* Ca4Au3In (Pmmm, no. 47): ML-r²SCAN maximum Drude plasma frequency 5.72 eV
* Au2CrSiS4 (I-42m): ML-r²SCAN band-gap shift per unit pressure -18 meV/GPa
* C17H18O (P-1, no. 2): ML-r2SCAN+rVV10 band-gap shift per unit pressure -92 meV/GPa
* LiNbPt2 (P4/mmm, no. 123): ML-r²SCAN solar absorptance of an opaque sample 36.0 %